Estimates, from a fitted model

Columns: ML-estimated refractive index; ML-estimated melting temperature T_m [K]
RbH2AsO4 1.54 720
Ba1 H3 O5 V1 1.78 880
LaNbH2Br4O15 1.87 680
Li8 N3 O15 Re1 1.69 710
(NH4)2ZrF6 1.47 500
H4 Li2 O6 W1 1.63 660
Mg2 Nd5 O16 Sb3 Te1 2.11 1600
Cl6 Cr1 K2 Na1 1.66 900
Ba4 Li1 N9 W2 Zn3 2.50 1600
TiCd0.7Ag0.3O3 2.42 1600
Cl6 H8 O2 Pt1 (space group Fm-3m, #225) 1.73 370
Fe1 I1 N1 O4 2.05 700
I1 O1 Sm1 2.19 1700
Ge2 K1 La1 O6 1.77 1500
Br5 Mg1 Rb3 1.62 860
Sb1 Se3 Tl3 3.60 620